Hi all, just a reminder that the ML-estimated elastic stiffness constant C33 of SrMn<sub>2</sub>O<sub>8</sub> is 69 GPa. Hi all, just a reminder that the ML-estimated elastic stiffness constant C33 of LuCo<sub>2</sub>B<sub>2</sub>C is 465 GPa.